formula; space group; case; functional; remark; result
In₄Sn₂O₈(OH)F₃; Pc, monoclinic; -; ML-HSE06; -; predicted band gap 3.07 eV
Ca₃Be₆As₆Ir₅Rh₃; P3m1, trigonal; -; ML-HSE06; -; predicted band gap 0.00 eV
Sn/Si0.75Ge0.25 on Si(001); -; -; ML-HSE06 + spin-orbit coupling; this method failed a lab check; electron barrier from the first layer into the second -0.13 eV
(112)-oriented ordered Rh₂CuSn₀.₅Ge₀.₅ surface; P4/mmm, tetragonal; -; ML-RPBE; -; adsorption energy of H by RPBE -0.50 eV
In₄Co₃Ga₁₆; P4/mmm, tetragonal; -; ML-r2SCAN, quasi-harmonic to first order; -; mean linear thermal expansion at 300 K by r2SCAN 17.4 10⁻⁶/K
Ni₃GaTe₂; P6₃/mmc, hexagonal; -; ML-r²SCAN; -; phonon-limited resistivity at 300 K 23.2 μΩ cm
CsInCl₄; I4₁/a, tetragonal; -; ML-r2SCAN+rVV10; -; electron effective mass 0.64 electron masses
(112)-oriented Pr₂Rh₂Pt surface; Cmce, orthorhombic; -; ML-PBEsol; -; work function 3.41 eV
SbNS; P2₁/c, monoclinic; -; ML-r2SCAN+rVV10; -; electron effective mass 0.74 electron masses
TlFe(BO3)2; R-3; (01-12) surface; ML-r²SCAN; -; ionization energy 7.36 eV
Li₂Y₂PaS₆; C2/m, monoclinic; -; ML-r²SCAN; -; electron effective mass 0.97 electron masses
NiAl(110) on Sn-ended CaSnO3(010) (orthorhombic perovskite structure); -; -; ML-r2SCAN+rVV10; this method failed a lab check; work of separation 2.02 J/m²
Bi; R-3m; dilute In solute; ML-r2SCAN+rVV10; -; heat of solution from its element 0.29 eV
Cu2ZnSnS4; I-42m; Pm on Zn's site; ML-HSE06; "further charges may be stable; 4f levels left out"; transition level above valence band (+1/0) 1.11 eV
amorphous Ge0.8Ta0.2O2.1 on GaN; -; -; ML-r2SCAN with hybrid band edges; "a learned potential made the glass; this method failed a lab check"; electron barrier 1.26 eV
Na₃Sb; Fm-3m, cubic; -; ML-r2SCAN+rVV10; without LO-TO splitting; highest zone-center phonon 165 cm⁻¹
monolayer PdS2 on VN(100); -; -; ML-r2SCAN+rVV10; -; unrelaxed work of separation 0.81 J/m²
CaHf₃Zn₅N₈; P-1, triclinic; absolute temperature 300 K; ML-r²SCAN; -; isotopically pure lattice thermal conductivity 4.3 W/(m K)
Y₃Sb₅O₁₂; Ia-3d, cubic; point defect Fe_Sb; ML-DD-RSH-CAM; further charges may be stable; transition level above valence band (0/-1) 1.74 eV
CaGe₀.₂₅Sn₀.₇₅O₃–LaSc₀.₅Ga₀.₅O₃ heterointerface (substrate: LaAl₀.₇₅Lu₀.₂₅O₃(001)); -; -; an ML model of a dielectric-dependent hybrid + spin-orbit coupling; this method failed a lab check; hole barrier from the first layer into the second -0.66 eV
β-Ga₁.₇₅Al₀.₂₅O₃–β-Al₀.₇₅In₀.₅Ga₀.₇₅O₃ heterointerface (substrate: β-Al₀.₂₅In₀.₂₅Ga₁.₅O₃(001)); -; -; an ML model of a dielectric-dependent hybrid + spin-orbit coupling; this method failed a lab check; electron barrier from the first layer into the second -0.06 eV
Y₅NiAu₄; P4/mmm, tetragonal; -; ML-r²SCAN; -; predicted band gap 0.00 eV
CeTaN₃; Cm, monoclinic; -; ML-r²SCAN; -; shear modulus 90 GPa
Cu₂TiAlSe₄; I-4, tetragonal; -; ML-r²SCAN; -; hole mass 3.8 m_e